Machine-learning estimates, not calculations

Ti3InN(100)/TaSb2(20-1)
functional: ML-r2SCAN+rVV10
ideal work of separation (W_sep): 2.2 J/m^2

Ta3B2(100)/hexagonal CdS(10-10)
functional: ML-r2SCAN+rVV10
remark: this method failed a lab check: work of separation
ideal work of separation (W_sep): 2.12 J/m^2

Pbca HfO2(011) on R-3c InF3(01-12)
functional: ML-r2SCAN+rVV10
ideal work of separation (W_sep): 1.38 J/m^2

Fm-3m NbN(100) on R-3m RbHoSe2(10-14)
functional: ML-r2SCAN+rVV10
remark: this method failed a lab check: work of separation
ideal work of separation (W_sep): 0.83 J/m^2

TiAl3(001)/TaAs2(20-1)
functional: ML-r2SCAN+rVV10
ideal work of separation (W_sep): 2.87 J/m^2

Immm Nb3B4(001) on Cmcm Fe3Al2Si4(021)
functional: ML-r2SCAN+rVV10
ideal work of separation (W_sep): 3.96 J/m^2

BaCO3(001)/MgCl2(0001)
functional: ML-r2SCAN+rVV10
ideal work of separation (W_sep): 0.23 J/m^2

Pm-3m ScAl3(111) on Im-3m Na(110)
functional: ML-r2SCAN+rVV10
ideal work of separation (W_sep): 0.97 J/m^2